Estimated by a model fitted to DFT

At the ML-predicted HSE06 level, the Re_Ca substitutional defect next to a single La atom replacing Ca in α-CaF2 shows a binding energy when E_F lies at mid-gap of -0.14 eV.
According to surrogate HSE06, the C_N-Mg_B complex in cubic BN has a pair binding energy at total charge -2 of -1.83 eV.
At the surrogate HSE06 level, Mg on In's site next to interstitial Cr in InGaZnO4 (P2/m) (an ordered alloy) shows a binding energy with pair and constituents neutral of 3.08 eV.
At the surrogate HSE06 level, a complex of substitutional Mo on the In sublattice and O on the P site in zinc-blende InP (remark: shallow levels aren't counted) shows a ε(+2/+1) above the valence band maximum of 0.68 eV.
At the ML-HSE06 level, a complex of Te at a Si site and a Fe atom at an interstitial site in silicon shows a binding energy (positive if they attract) (between neutral defects) of 0.43 eV.
At the ML-predicted HSE06 level, P at a C site paired with Se on the C site in 4H-SiC shows a binding energy associated with P_C(+1) + Se_C(+1) → P_C–Se_C(+2) of -0.5 eV.
At the ML-HSE06 level, Ga on Zn's site next to Sn on Zn's site in zinc-blende ZnTe (remark: shallow levels aren't counted) shows a +1/-1 level below the conduction band minimum of 0.14 eV.
According to ML-predicted r2SCAN, Br in interstitial configuration in the +1 charge state in zinc-blende CdTe has a migration enthalpy of 0.56 eV.
At the estimated HSE06 level, the first-neighbour pair formed by Zr at an interstitial site and substitutional Si on the Zr site in monoclinic ZrO2 (P21/c) shows a binding energy (positive if they attract) (Fermi level at the host's own trapped hole's level) of 1.02 eV.
At the ML-HSE06 level, one Ag atom in place of a host Ga atom and the N-on-O substitution side by side in β-Ga2O3 shows a binding energy (positive if they attract) (Fermi level at the conduction band's bottom) of -1.08 eV.
At the ML-predicted HSE06 level, a Zn atom occupying a La site beside an O atom occupying a La site in rhombohedral LaAlO3 (R-3c) (remark: shallow levels aren't counted) shows a +4/+3 charge-state transition energy above the VBM of 0.13 eV.
According to ML-r2SCAN, Br in interstitial configuration in charge state +1 in Sc2O3 (Ia-3) (bixbyite) has a rate-limiting migration barrier of 1.59 eV.
According to surrogate HSE06, one Pt atom in place of a host C atom with Sc occupying one C site as its nearest neighbour in diamond (C) has a binding energy (positive if they attract) (Pt_C(-2) + Sc_C(-1) → Pt_C–Sc_C(-3)) of 0.27 eV.
At the ML-estimated HSE06 level, a F atom at an interstitial site beside a Pd_Si substitution in zinc-blende SiGe (an ordered alloy) shows an energy released by the reaction Pd_Si(-1) + F_i(-1) → Pd_Si–F_i(-2) of 0.07 eV.
According to ML-HSE06, the Ca_Hf-Mg_Hf complex in polar orthorhombic HfO2 has a complex binding energy, Ca_Hf(0) + Mg_Hf(0) → Ca_Hf–Mg_Hf(0) of 1.32 eV.
At the ML-estimated HSE06 level, the nearest-neighbour configuration of a single La atom replacing Ti and Al on the Sr sublattice in tetragonal SrTiO3 (I4/mcm) (remark: shallow levels aren't counted) shows a transition level above valence band (+1/0) of 0.73 eV.
At the ML-estimated HSE06 level, the interstitial As atom with charge +3 in Hf0.5Zr0.5O2 in hafnia's polar orthorhombic form, with Hf and Zr in alternate (001) planes shows a kinetic barrier to long-range diffusion of 2.1 eV.
According to ML-predicted HSE06, N at an interstitial site next to a single Sb atom replacing Ge in diamond-cubic Ge (Fd-3m) has an equilibrium binding energy at the conduction band's bottom of 0.57 eV.
At the estimated HSE06 level, O on N's site next to Se on N's site in wurtzite GaN (P63mc) shows a neutral binding energy of -0.29 eV.
At the ML-HSE06 level, As on the Be site paired with Te in place of one O atom in wurtzite BeO (P63mc) shows a neutral binding energy of 1.55 eV.
At the ML-HSE06 level, F on O's site next to In on La's site in hexagonal La2O3 (remark: shallow levels aren't counted) shows a ε(+1/-1) − E_V of 4.49 eV.
At the surrogate HSE06 level, Ga substituting for Ti paired with an interstitial Mn atom at nearest-neighbour distance in rutile TiO2 (P42/mnm) (remark: shallow levels aren't counted) shows a 0/-1 level below the conduction band minimum of 0.51 eV.
According to ML-predicted HSE06, the nearest-neighbour pair of a single P atom replacing Si and the Te_O substitutional defect in α-quartz SiO2 has a binding energy with pair and constituents neutral of 1.46 eV.
At the ML-estimated HSE06 level, interstitial F next to interstitial O in bixbyite In2O3 (Ia-3) shows a pair binding energy for a Fermi level at the host's own trapped hole's level of 0.09 eV.